Estimated by a model fitted to DFT

{"compound": "Pm-3m TbHg(110) grown on I-42d silver gallium telluride (101)", "method": "ML-estimated r2SCAN+rVV10", "remark": "this method failed a lab check: work of separation", "interfacial work of separation [J m-2]": 1.58}
{"compound": "F-43m BAs(111)B on P63/mmc YSF(0001)", "method": "ML-estimated r2SCAN+rVV10", "interfacial work of separation [J m-2]": 0.55}
{"compound": "Fm-3m potassium hydride (110) grown on Pnma praseodymium scandate (001)", "method": "ML-estimated r2SCAN+rVV10", "interfacial work of separation [J m-2]": 0.93}
{"compound": "Fm-3m PbF2(110) on P-62m SrP(10-10)", "method": "ML-estimated r2SCAN+rVV10", "interfacial work of separation [J m-2]": 1.51}
{"compound": "I4/mmm indium(101) grown on P63/mmc Zr3Al3C5(0001)", "method": "ML-estimated r2SCAN+rVV10", "interfacial work of separation [J m-2]": 1.78}
{"compound": "P63/mmc cadmium(0001) grown on I41md niobium phosphide (001)", "method": "ML-estimated r2SCAN+rVV10", "interfacial work of separation [J m-2]": 2.58}
{"compound": "P-6m2 tungsten carbide (11-20) grown on C2/m Pt3Si(10-1)", "method": "ML-estimated r2SCAN+rVV10", "interfacial work of separation [J m-2]": 3.82}
{"compound": "P-6m2 TaN(10-10) on I4/mmm TiGa3(112)", "method": "ML-estimated r2SCAN+rVV10", "interfacial work of separation [J m-2]": 1.69}
{"compound": "Pm-3m YbHg(111) on R-3c NdAlO3(0001)", "method": "ML-estimated r2SCAN+rVV10", "remark": "this method failed a lab check: work of separation", "interfacial work of separation [J m-2]": 1.55}
{"compound": "P63/mmc Nb2AlC(0001) on P63/mmc Na3Sb(0001)", "method": "ML-estimated r2SCAN+rVV10", "remark": "this method failed a lab check: work of separation", "interfacial work of separation [J m-2]": 1.39}
{"compound": "I4/mmm Tb2O2Te(101) on R-3m CaUO4(01-12)", "method": "ML-estimated r2SCAN+rVV10", "interfacial work of separation [J m-2]": 1.24}
{"compound": "C2/m NbAs2(001) on R-3c AlF3(01-12)", "method": "ML-estimated r2SCAN+rVV10", "remark": "this method failed a lab check: work of separation", "interfacial work of separation [J m-2]": 0.94}
{"compound": "Fd-3m LiGa(110) grown on I4/mmm NbPd3(101)", "method": "ML-estimated r2SCAN+rVV10", "interfacial work of separation [J m-2]": 3.03}
{"compound": "Fm-3m Co2MnSi(110) grown on Cmcm yttrium monosilicide (001)", "method": "ML-estimated r2SCAN+rVV10", "interfacial work of separation [J m-2]": 2.7}
{"compound": "Fd-3m ScNi2(100) on Pm-3m MgAg(110)", "method": "ML-estimated r2SCAN+rVV10", "interfacial work of separation [J m-2]": 2.68}
{"compound": "I4/mmm indium(110) grown on P21/c neodymium phosphate (010)", "method": "ML-estimated r2SCAN+rVV10", "remark": "this method failed a lab check: work of separation", "interfacial work of separation [J m-2]": 0.38}
{"compound": "I4/mmm Pt2Si(101) on F-43m GaAs(111)A", "method": "ML-estimated r2SCAN+rVV10", "remark": "this method failed a lab check: work of separation", "interfacial work of separation [J m-2]": 1.85}
{"compound": "Pm-3m SrHg(110) grown on Cmcm nickel monoboride (010)", "method": "ML-estimated r2SCAN+rVV10", "interfacial work of separation [J m-2]": 2.07}
{"compound": "Pnma nickel monosilicide (001) grown on P4/mmm iron platinum (001)", "method": "ML-estimated r2SCAN+rVV10", "interfacial work of separation [J m-2]": 4.71}
{"compound": "Fm-3m Cu(100) on P42/mmc PtS(112)", "method": "ML-estimated r2SCAN+rVV10", "remark": "this method failed a lab check: work of separation", "interfacial work of separation [J m-2]": 2.36}
{"compound": "Pm-3m Pd3Sn(100) grown on Pm-3m Sc3InN(100)", "method": "ML-estimated r2SCAN+rVV10", "interfacial work of separation [J m-2]": 3.66}
{"compound": "Fm-3m copper(111) grown on Fm-3m lead telluride (110)", "method": "ML-estimated r2SCAN+rVV10", "remark": "this method failed a lab check: work of separation", "interfacial work of separation [J m-2]": 1.24}
{"compound": "CuAu(101) on GeO2(100) (rutile structure)", "method": "ML-estimated r2SCAN+rVV10", "remark": "this method failed a lab check: a work of adhesion's change between two substrates", "interfacial work of separation [J m-2]": 0.62}
{"compound": "Pnma MgB4(101) on Fm-3m KCl(100)", "method": "ML-estimated r2SCAN+rVV10", "interfacial work of separation [J m-2]": 0.58}